Formula	Theory	Valence band lineup (BaTiSi$_3$O$_9$ measured from TlSbTe$_2$) [eV]
BaTiSi$_3$O$_9$(0001) deposited on TlSbTe$_2$(10$\bar{1}$4)	ML-r2SCAN+rVV10 with HSE06 band edges	-3.46